Learned estimates of DFT results for possibly hypothetical materials (not first-principles results):

## Ni₃CoSe₂S₂ [Cmm2], neutral point defect V(Co), cobalt-rich environment
ML-r2SCAN results
formation energy: 1.53 eV

## Ca3SiP4 [Pnma], neutral Si vacancy, Si-rich
ML-r2SCAN results
formation energy: 2.35 eV

## KSn2Br5 [I4/mcm], neutral Br vacancy, Br-rich
ML-r2SCAN+rVV10 results
formation energy: 2.68 eV

## Y₆N₅Cl [P-3m1], neutral point defect V(N), nitrogen-rich environment
ML-r2SCAN results
formation energy: 4.39 eV

## Zr₂AuAl₃ [P6₃/mmc], neutral point defect V(Au), gold-rich environment
ML-r2SCAN results
formation energy: 3.03 eV

## Bi₂O₂(WO₃) [Aem2], neutral point defect V(O), oxygen-rich environment
ML-r2SCAN+rVV10 results
formation energy: 4.07 eV

## Hg3MoO6 [P-1], neutral Mo vacancy, Mo-rich
ML-r2SCAN results
formation energy: 12.00 eV

## MgHgZn₂Se₄ [I-42m], neutral point defect V(Se), selenium-rich environment
ML-r2SCAN+rVV10 results
formation energy: 2.46 eV

## TlNbO4 [P2/c], neutral O vacancy, O-rich
ML-HSE06 results
formation energy: 2.31 eV

## Sr₃ZnCoO₆ [C2/c], neutral point defect V(Sr), strontium-rich environment
ML-r2SCAN+U results
formation energy: 8.73 eV

## ThTi₇WN₅ [P2₁/m], neutral point defect V(N), nitrogen-rich environment
ML-r2SCAN results
formation energy: 3.97 eV

## SrV48Ga7Ge8 [P-4m2], neutral V vacancy, V-rich
ML-r2SCAN results
formation energy: 0.63 eV